Approximate values from a learned model for real and hypothetical materials (not calculations):

| compound | functional | remark | formation energy [eV atom⁻¹] |
|---|---|---|---|
| 36ZnO-35HfO₂-29TiO₂ glass (mol%) | ML-r2SCAN+rVV10 | a learned potential made the glass | -3.00 |
| non-crystalline Zr₅₃Si₃₉Fe₈ | ML-r2SCAN | a learned potential made the glass | -0.56 |
| amorphous Sn46In28Zn26 oxide | ML-r2SCAN+rVV10 | a learned potential made the glass | -1.73 |
| amorphous Ge14Si8As5Se73 | ML-r2SCAN+rVV10 | a learned potential made the glass | -0.17 |
| 61HfO₂-32.1TiO₂-7Ta₂O₅ glass (mol%) | ML-r2SCAN+rVV10 | a learned potential made the glass | -3.51 |
| Bi₁₄S₈₀Te₆ glass | ML-r2SCAN+rVV10 | a learned potential made the glass | 0.04 |
| amorphous Si89Zr11 oxynitride with 64% N | ML-r2SCAN+rVV10 | a learned potential made the glass | -1.73 |
| amorphous Ge34As59Al7 | ML-r2SCAN+rVV10 | a learned potential made the glass | -0.03 |
| amorphous Ta55Co14Si16Mg15 | ML-r2SCAN | a learned potential made the glass | -0.04 |
| 39.8GeO₂-31.6TiO₂-26.5TeO₂-2Nb₂O₅ glass (mol%) | ML-r2SCAN+rVV10 | a learned potential made the glass | -2.07 |
| non-crystalline Ni₄₇Al₂₆Ti₂₁B₆ | ML-r2SCAN | a learned potential made the glass | -0.40 |
| 38.9Ta₂O₅-61.1SiO₂ glass (mol%) | ML-r2SCAN+rVV10 | a learned potential made the glass | -2.99 |
| amorphous Si50Mo50 oxynitride with 39% N | ML-r2SCAN+rVV10 | a learned potential made the glass | -1.92 |
| 80.2SiO₂-19.8Ta₂O₅ glass (mol%) | ML-r2SCAN+rVV10 | a learned potential made the glass | -2.97 |
| 26.6Al₂O₃-41.8SiO₂-31.6TiO₂ glass (mol%) | ML-r2SCAN+rVV10 | a learned potential made the glass | -3.12 |
| Zr₀.₅₃Y₀.₂₈Hf₀.₁₉O₁.₃₀₇N₀.₃₆₉ glass | ML-r2SCAN+rVV10 | a learned potential made the glass | -3.26 |
| amorphous Ta67Zr21Pd12 oxide | ML-r2SCAN+rVV10 | a learned potential made the glass | -2.99 |
| amorphous Pt92Ca8 oxynitride with 14% N | ML-r2SCAN+rVV10 | a learned potential made the glass | -0.99 |
| 72HfO₂-28SiO₂ glass (mol%) | ML-r2SCAN+rVV10 | a learned potential made the glass | -3.49 |
| 68.4SiO₂-18.4K₂O-13.2B₂O₃ glass (mol%) | ML-r2SCAN+rVV10 | a learned potential made the glass | -2.76 |
| Ge₄₉Sb₁₂S₃₉ glass | ML-r2SCAN+rVV10 | a learned potential made the glass | -0.07 |
| 68.4SiO₂-17.8B₂O₃-13.8Nb₂O₅ glass (mol%) | ML-r2SCAN+rVV10 | a learned potential made the glass | -2.82 |
| amorphous Ga29La19Te31Sb21 | ML-r2SCAN+rVV10 | a learned potential made the glass | -0.58 |
| non-crystalline Sn₇₀B₃₀ (2.700 g/cm3) | ML-r2SCAN+rVV10 | a learned potential made the glass | 0.36 |
| 85.7SiO₂-14.3In₂O₃ glass (mol%) | ML-r2SCAN+rVV10 | a learned potential made the glass | -2.66 |
| amorphous Ag13Te87 | ML-r2SCAN+rVV10 | a learned potential made the glass | 0.10 |
| Ge₅₀Si₉Al₂₄Se₁₇ glass | ML-r2SCAN+rVV10 | a learned potential made the glass | -0.20 |
| boron niobium zirconium oxynitride glass (Nb/(B+Nb+Zr) = 0.2, Zr/(B+Nb+Zr) = 0.14, N/(N+O) = 0.49) | ML-r2SCAN+rVV10 | a learned potential made the glass | -1.84 |
| Ge₃₇Se₄₅Te₁₈ glass | ML-r2SCAN+rVV10 | a learned potential made the glass | -0.11 |
| B₅₁N₃₇H₁₂ glass (2.411 g/cm3) | ML-r2SCAN+rVV10 | a learned potential made the glass | -0.66 |
| 41.4Ta₂O₅-24.3Al₂O₃-14.4Ga₂O₃-19.8HfO₂ glass (mol%) | ML-r2SCAN+rVV10 | a learned potential made the glass | -3.00 |
| amorphous In33Ge31Ag36 | ML-r2SCAN+rVV10 | a learned potential made the glass | 0.14 |